Machine-learning estimates, not calculations

P63/mmc Ti3Al(10-10) on Ibam V6Si5(110) was studied in estimated r2SCAN+rVV10, where its W_sep equals 4.26 J m-2. Within estimated r2SCAN+rVV10, orthorhombic Ni2Si(101) on top of trigonal SrMg2Sb2(10-11) (remark: this method failed a lab check: work of separation) is found to have a W_sep of 1.45 J m-2. Fm-3m InTe(100) on Pm-3m Cu3Au(100) was studied in estimated r2SCAN+rVV10, where its W_sep equals 1.55 J m-2. Within estimated r2SCAN+rVV10, a film of Ir(001) on Ni2B(112) (CuAl2 type) (remark: this method has passed no lab check, and failed one on pairs that react) is found to have a W_sep of 4.91 J m-2. I-42d CuGaSe2(110) on Amm2 BaTiO3(010) was studied in estimated r2SCAN+rVV10, where its W_sep equals 1.06 J m-2. Fm-3m PbTe(111) on R-3m Sr3P2O8(0001) was studied in estimated r2SCAN+rVV10, where its W_sep equals 0.41 J m-2. Within estimated r2SCAN+rVV10, RuAl(110) on HfSi2(101) (C49 structure) (remark: this method has passed no lab check, and failed one on pairs that react) is found to have a W_sep of 3.61 J m-2. cubic RuAl(110) on top of cubic YSe(100) was studied in estimated r2SCAN+rVV10, where its W_sep equals 2.16 J m-2. cubic SrCl2(111) on top of rhombohedral RbLaS2(0001) was studied in estimated r2SCAN+rVV10, where its W_sep equals 0.14 J m-2. A15 Nb3Au(100) on top of tetragonal Pt2Si(101) was studied in estimated r2SCAN+rVV10, where its W_sep equals 3.87 J m-2. Within estimated r2SCAN+rVV10, pyrochlore Bi2Ir2O7(100) on top of orthorhombic CdP2(100) (remark: this method failed a lab check: work of separation) is found to have a W_sep of 1.43 J m-2. Within estimated r2SCAN+rVV10, monoclinic CoGe(100) on top of orthorhombic CaAg(010) is found to have a W_sep of 2.23 J m-2. Within estimated r2SCAN+rVV10, a film of Tl(0001) on YSi(111) (CrB type) (remark: this method has passed no lab check, and failed one on pairs that react) is found to have a W_sep of 1.12 J m-2. D019 Ti3Al(0001) on top of hexagonal Pt2B(0001) was studied in estimated r2SCAN+rVV10, where its W_sep equals 5.42 J m-2. hexagonal ZrB2(0001) on top of TiSi2(001) (Fddd) was studied in estimated r2SCAN+rVV10, where its W_sep equals 4.29 J m-2. Within estimated r2SCAN+rVV10, cubic Nb3Pt(100) on top of orthorhombic perovskite YScO3(100) (remark: this method failed a lab check: work of separation) is found to have a W_sep of 2.37 J m-2. body-centered cubic Ta(100) on top of tetragonal Sn(100) was studied in estimated r2SCAN+rVV10, where its W_sep equals 3.16 J m-2. Within estimated r2SCAN+rVV10, P4/mmm SrNb4O6(001) on P-3m1 SrZn2As2(0001) (remark: this method failed a lab check: work of separation) is found to have a W_sep of 1.05 J m-2. Within estimated r2SCAN+rVV10, rhombohedral HgIn(11-20) on top of hexagonal Ru(10-10) is found to have a W_sep of 2.93 J m-2. Within estimated r2SCAN+rVV10, cubic LaSn3(110) on top of cubic PrH2(111) is found to have a W_sep of 1.32 J m-2. hexagonal MoN(10-10) on top of orthorhombic Cu2GeTe3(010) was studied in estimated r2SCAN+rVV10, where its W_sep equals 1.14 J m-2. Within estimated r2SCAN+rVV10, hexagonal Cd(0001) on top of tetragonal Zr3GeO8(101) (remark: this method failed a lab check: work of separation) is found to have a W_sep of 0.89 J m-2. face-centered cubic Pt(100) on top of rhombohedral Ni3S2(01-12) was studied in estimated r2SCAN+rVV10, where its W_sep equals 3.53 J m-2. Within estimated r2SCAN+rVV10, a film of La(001) on BaO-terminated BaZrO3(001) (cubic perovskite type) (remark: this method failed a lab check: a work of adhesion's change between two substrates) is found to have a W_sep of 1.09 J m-2. Within estimated r2SCAN+rVV10, hexagonal LiO(10-10) on top of orthorhombic CsCuO(010) is found to have a W_sep of 0.62 J m-2. Within estimated r2SCAN+rVV10, rhombohedral CsICl2(01-12) on top of monoclinic Al2Ge2O7(11-1) is found to have a W_sep of 0.39 J m-2. Within estimated r2SCAN+rVV10, cubic BaZrO3(100) on top of cubic YNiBi(100) is found to have a W_sep of 1.49 J m-2. Within estimated r2SCAN+rVV10, hexagonal VB2(10-11) on top of cubic LuS(100) is found to have a W_sep of 2.15 J m-2. cubic MgS(100) on top of rhombohedral Ca2AsI(0001) was studied in estimated r2SCAN+rVV10, where its W_sep equals 0.19 J m-2. Fm-3m Cu(110) on Ia-3 Dy2O3(110) was studied in estimated r2SCAN+rVV10 (remark: this method failed a lab check: work of separation), where its W_sep equals 1.6 J m-2. D019 Ti3Al(10-10) on top of tetragonal YSi2(103) was studied in estimated r2SCAN+rVV10, where its W_sep equals 3.07 J m-2. 3C-Ag(100) on top of tetragonal BaTe2(100) was studied in estimated r2SCAN+rVV10 (remark: this method failed a lab check: work of separation), where its W_sep equals 0.98 J m-2.